At the ML-r2SCAN+U level, RuNiTeS6 in P42nm shows an electron effective mass m* of 1.35 m₀.
According to ML-DFT-r2SCAN, TaBiCa2O6 in Fm-3m has an electron effective mass m* of 0.69 m₀.
According to ML-DFT-r2SCAN, NbSN in P21/c has an electron effective mass m* of 0.96 m₀.
According to ML-DFT-r2SCAN, YLiCs2F6 in C2/c has an electron effective mass m* of 0.55 m₀.
At the ML-r2SCAN+rVV10 level, Fr3NaInP2Cl13 in P-4m2 shows an electron effective mass m* of 0.95 m₀.
At the ML-r2SCAN+rVV10 level, CdTbRbTe3 in Cmcm shows an electron effective mass m* of 0.57 m₀.
According to ML-DFT-r2SCAN, ScCoIO6 in P-31c has an electron effective mass m* of 0.74 m₀.
According to ML-r2SCAN+rVV10, Mg9Bi2Te6 in P-4m2 has an electron effective mass m* of 0.225 m₀.